Estimates, from a fitted model

For each compound: ML-estimated band gap energy [eV]; ML-estimated incompressibility [GPa]; ML-estimated enthalpy of formation [eV/atom]; ML-estimated melting point [kelvins]; ML-estimated total thermal conductivity [W/(m K)]
PdO6Cl2 is 2.38 15.4 -0.19 400 3.11
CrAsS4 is 1.15 25.5 -0.43 940 3.76
SbI (antimony monoiodide) is 0.94 16.9 -0.20 590 0.92
KHgSBr is 2.90 17.6 -1.0 740 0.60
LiAl0.9In0.1Te2 is 2.65 31.3 -0.8 1100 3.37
magnesium potassium telluride Mg3K2Te4 is 3.08 22.4 -1.2 1200 1.26
CaLi2GeSe4 is 2.49 36.2 -1.2 1200 1.53
calcium aluminum telluride Ca2Al6Te11 is 2.08 28.0 -0.9 1200 1.05